{"formula": "NbSnTe6Pb", "sg": "C2/m, monoclinic", "xc": "ML-r2SCAN+rVV10", "C13 [GPa]": 19}
{"formula": "Zr3WB2", "sg": "Fmm2, orthorhombic", "xc": "ML-r2SCAN", "C13 [GPa]": 104}
{"formula": "La3ONS2", "sg": "C2/m, monoclinic", "xc": "ML-r2SCAN", "C13 [GPa]": 43}
{"formula": "Hf4GaAg7Pb8", "sg": "Pmma", "xc": "ML-r2SCAN", "C13 [GPa]": 57}
{"formula": "Mg2Zr2Cu2Ni9Mo2", "sg": "I4/mmm, tetragonal", "xc": "ML-r2SCAN", "C13 [GPa]": 136}
{"formula": "Hf5Si4", "sg": "P41212, tetragonal", "xc": "ML-r2SCAN", "C13 [GPa]": 81}
{"formula": "Ba3Al2Ga6Pd4", "sg": "Immm", "xc": "ML-r2SCAN", "C13 [GPa]": 41}
{"formula": "SnTiTl4", "sg": "C2/m, monoclinic", "xc": "ML-r2SCAN", "C13 [GPa]": 29}
{"formula": "Ca2Mn3Co4Al", "sg": "P-4m2, tetragonal", "xc": "ML-r2SCAN", "C13 [GPa]": 54}
{"formula": "C3H15Br3MnNO3P", "sg": "P21", "xc": "ML-r2SCAN+rVV10", "C13 [GPa]": 13}
{"formula": "Ag2In2Te3S", "sg": "C2", "xc": "ML-r2SCAN+rVV10", "C13 [GPa]": 36}
{"formula": "ZnAg10Ge2Sb7", "sg": "I4/mmm, tetragonal", "xc": "ML-r2SCAN+rVV10", "C13 [GPa]": 58}
{"formula": "Si2TeN2", "sg": "Imm2, orthorhombic", "xc": "ML-r2SCAN", "C13 [GPa]": 41}
{"formula": "C12H28Cs2ZnN12O22", "sg": "P-1, triclinic", "xc": "ML-r2SCAN+rVV10", "C13 [GPa]": 20}
{"formula": "V6WFe", "sg": "Amm2, orthorhombic", "xc": "ML-r2SCAN", "C13 [GPa]": 135}
{"formula": "MnCu3Ga4", "sg": "P-4m2, tetragonal", "xc": "ML-r2SCAN", "C13 [GPa]": 88}
{"formula": "Nb4IrC3", "sg": "P63/mmc, hexagonal", "xc": "ML-r2SCAN", "C13 [GPa]": 187}
{"formula": "In2NCl3", "sg": "Ibam, orthorhombic", "xc": "ML-r2SCAN+U", "C13 [GPa]": 19}
{"formula": "SrPdCuSi", "sg": "R3m", "xc": "ML-r2SCAN", "C13 [GPa]": 27}
{"formula": "La3SrB24", "sg": "P4/mmm, tetragonal", "xc": "ML-r2SCAN", "C13 [GPa]": 28}
{"formula": "LaRhAsF", "sg": "P4/nmm, tetragonal", "xc": "ML-r2SCAN", "C13 [GPa]": 90}
{"formula": "LuAuSb", "sg": "Pnma, orthorhombic", "xc": "ML-r2SCAN", "C13 [GPa]": 65}
{"formula": "(NH4)4HgBr6", "sg": "P4/mnc, tetragonal", "xc": "ML-r2SCAN+rVV10", "C13 [GPa]": 14}
{"formula": "Ra2LiGeNO7", "sg": "C2/m, monoclinic", "xc": "ML-r2SCAN", "C13 [GPa]": 37}